Estimated by a model fitted to DFT

Task: estimate the surrogate DFT-HSE06 result for Si on Mo's site next to interstitial Li in 2H-MoS2 (space group P63/mmc).
Answer: Eb (isolated defects minus complex) for Si_Mo (q = -1) + Li_i (q = +1) → (Si_Mo-Li_i) (q = 0) 0.62 eV

Task: estimate the ML-DFT-HSE06 result for P on Si's site next to Pd on Si's site in diamond cubic Si (space group Fd-3m).
Answer: Eb (isolated defects minus complex) for n-type limit, EF = Ec 0.98 eV

Q: What does surrogate DFT-HSE06 give for Be on Ga's site next to P on Ga's site in wurtzite GaN (space group P63mc)?
A: The Eb (isolated defects minus complex) for Be_Ga (q = -1) + P_Ga (q = +2) → (Be_Ga-P_Ga) (q = +1) is 1.01 eV.

Task: estimate the estimated DFT-HSE06 result for a Li–F defect pair (Li_i–F_C) in 4H-silicon carbide.
Answer: Eb (isolated defects minus complex) for F_C (q = +1) + Li_i (q = +1) → (F_C-Li_i) (q = +2) 0.57 eV

Q: What does ML-DFT-HSE06 give for an O–W defect pair (O_i–W_Zr) in zircon-type ZrSiO4?
A: The Eb (isolated defects minus complex) for neutral pair from neutral constituents is 2.96 eV.

Q: What does ML-DFT-HSE06 give for Ca on Ga's site next to Mo on Ga's site in beta-Ga2O3 (space group C2/m)?
A: The Eb (isolated defects minus complex) for Ca_Ga (q = -1) + Mo_Ga (q = +1) → (Ca_Ga-Mo_Ga) (q = 0) is 0.53 eV.

Q: What does ML-estimated DFT-HSE06 give for a Ti–O defect pair (Ti_In–O_P) in ZB indium phosphide?
A: The Eb (isolated defects minus complex) for O_P (q = +1) + Ti_In (q = +1) → (O_P-Ti_In) (q = +2) is -0.05 eV.

Task: estimate the ML-estimated DFT-HSE06 result for an O–W defect pair (O_i–W_Al) in alpha-alumina.
Answer: Eb (isolated defects minus complex) for EF = Ev + Eg/2 2.1 eV